Machine-learning estimates, not calculations

{"compound": "Ag", "system": "Ba on the Ag site paired with a Ag vacancy, fcc", "method": "ML-estimated r2SCAN", "hopping barrier for long-range diffusion [eV]": 1.16}
{"compound": "ZrO2", "space_group": "P21/c", "system": "vanadium migration by the interstitial mechanism, monoclinic, charge +3", "method": "ML-r2SCAN meta-GGA", "migration barrier [eV]": 2.35}
{"compound": "HfSiO4", "space_group": "I41/amd", "system": "Au migration by the interstitial mechanism, zircon-type, charge +2", "method": "ML-r2SCAN", "long-range migration barrier [eV]": 0.55}
{"compound": "Y3Al5O12", "space_group": "Ia-3d", "system": "Se_O–V_O complex in charge state +2, garnet", "method": "ML-estimated r2SCAN", "rate-limiting migration barrier [eV]": 2.12}
{"compound": "rutile GeO2", "system": "-6 state of vacancy-mediated Sr_Ge (V_Ge partner)", "method": "ML-HSE06", "rate-limiting migration barrier [eV]": 2.61}
{"compound": "rock-salt MgO", "system": "K_Mg–V_Mg pair in charge state -3", "method": "estimated r2SCAN", "diffusion barrier [eV]": 2.36}
{"compound": "HfZrO4", "system": "Ag in interstitial configuration in the 0 charge state, ordered ferroelectric", "method": "ML-predicted HSE06", "migration enthalpy [eV]": 1.19}
{"compound": "In2O3", "space_group": "Ia-3", "system": "Sb migration by the interstitial mechanism, bixbyite, charge +1", "method": "ML-HSE06", "diffusion barrier [eV]": 1.09}